Estimates, from a fitted model

Columns: ML-estimated hardness [HV]; ML-estimated average atomic volume [Å³]; ML-estimated Debye temperature [kelvin]
MnO4 (space group Pnnm, No. 58), 199 14.46 240
Te0.1Sn0.9Pd5 (space group R32, No. 155), 326 15.49 260
YPt1.8Pd1.2B0.35, 565 16.48 250
PrIr3B, 708 15.19 250
FeTiRhGa, 771 13.22 480
Sm2.985Nd0.015Sc1.994Cr0.006Ga3O12, 1191 12.76 500
Ti1.97Mn1.03, 459 15.10 430
In0.09Ga0.91As, 631 23.1 330
CuFePdNi, 241 12.52 340
BaIn4 (space group C2/m), 155 29.5 180
Pr3NbO7 (space group Fm-3m), 738 14.51 420
SrSm2TeBr2O8, 424 16.62 320
Ca2Mg4Ga3As4P3, 489 21.7 330
Te0.3Ti4.768Ge2.753Al0.179, 937 16.40 420
Zr0.238Nb0.714B2, 2534 9.17 870
Ti3Ni (space group Pm-3n, No. 223), 623 15.28 370
Eu2In5Au3, 240 23.8 180
Mo4O3, 1064 12.06 420
Hf4AlC3, 846 14.43 480
LuHfNbVGa (space group Im-3m), 576 19.40 240
Co1.59Cr0.41FeGe, 621 11.81 400
La0.18Ca0.82B6, 2858 10.23 860
SrMg(MoO3)2, 1018 11.56 540
Nb2ReB2, 2263 11.87 570